Approximate values from a learned model for real and hypothetical materials:

crystal  space group  method  Young modulus [GPa]
Ba7Zr4O13(O2)2  C2/c  ML-r2SCAN+rVV10  134